# A fitted model's guesses for materials that may not exist (not simulated directly)

Zr2WO7 (C2/m), (110) surface by ML-r2SCAN+rVV10 => γ_surf 0.86 J/m²
SrPtSi(101) surface (No. 62) by ML-r2SCAN meta-GGA => γ_surf 0.63 J/m²
La3Lu5Pd4(001) surface (No. 25) by ML-r2SCAN meta-GGA => γ_surf 0.92 J/m²
Cs6TlBiSb4(011) surface (No. 11) by ML-r2SCAN meta-GGA => γ_surf 0.15 J/m²
Ca2In(11-20) surface (No. 194) by ML-r2SCAN meta-GGA => γ_surf 0.63 J/m²
Nb2PoI3(010) surface (No. 2) by ML-r2SCAN+D4 => γ_surf 0.14 J/m²
Er2GaFe2Pd2Au2(10-11) surface (No. 189) by ML-r2SCAN meta-GGA => γ_surf 1.40 J/m²
LiO2Al(100) surface (No. 225) by ML-r2SCAN meta-GGA => γ_surf 0.99 J/m²
SrIn2Bi(101) surface (No. 123) by ML-r2SCAN+rVV10 => γ_surf 0.59 J/m²
cobalt oxyhydroxide(010) surface (No. 31) by ML-r2SCAN+U => γ_surf 1.04 J/m²
LiMgSbTe3(11-20) surface (No. 156) by ML-r2SCAN meta-GGA => γ_surf 0.34 J/m²
AgSb15 (P-1), (1-11) surface by ML-r2SCAN+rVV10 => γ_surf 0.40 J/m²
GdLuSc4As6(103) surface (No. 63) by ML-r2SCAN meta-GGA => γ_surf 0.87 J/m²
HfNi7(211) surface (No. 229) by ML-r2SCAN meta-GGA => γ_surf 2.43 J/m²
Ca6Fe18Po2Sb3Se27(001) surface (No. 99) by ML-r2SCAN meta-GGA => γ_surf 0.25 J/m²
AcScRuO6(10-10) surface (No. 149) by ML-r2SCAN meta-GGA => γ_surf 0.86 J/m²